Estimates for ideal, clean interfaces

C2/m Y2Si2O7(110) on P4/nmm LaOF(101) by surrogate r2SCAN+rVV10 → work of separation 1.4 J/m²
Ta(111) on top of AgCuS(001) by surrogate r2SCAN+rVV10 (remark: this method failed a lab check: work of separation) → work of separation 3.8 J/m²
ScB₂(11-20) on top of NaLuS₂(10-14) by surrogate r2SCAN+rVV10 (remark: this method failed a lab check: work of separation) → work of separation 1.2 J/m²
Cr(111) on top of MgPSe₃(0001) by surrogate r2SCAN+rVV10 (remark: this method failed a lab check: work of separation) → work of separation 2.3 J/m²
PbS(100) on top of KTbS₂(0001) by surrogate r2SCAN+rVV10 → work of separation 0.2 J/m²
Cu₂GeTe₃(121) on top of Cr₂AlC(0001) by surrogate r2SCAN+rVV10 → work of separation 2.9 J/m²
Pb(100) on top of YPt₃(111) by surrogate r2SCAN+rVV10 → work of separation 2.2 J/m²
Fdd2 PtF4(010) on C2/c Ta2O5(110) by surrogate r2SCAN+rVV10 → work of separation 0.9 J/m²
HfMo₂(110) on top of B₆O(01-12) by surrogate r2SCAN+rVV10 (remark: this method failed a lab check: work of separation) → work of separation 4.2 J/m²
Ti₅Si₄(001) on top of Ti(10-10) by surrogate r2SCAN+rVV10 → work of separation 4.5 J/m²
Cr₅B₃(112) on top of As(0001) by surrogate r2SCAN+rVV10 → work of separation 2.7 J/m²
Sr(10-11) on top of CrB(010) by surrogate r2SCAN+rVV10 → work of separation 2.1 J/m²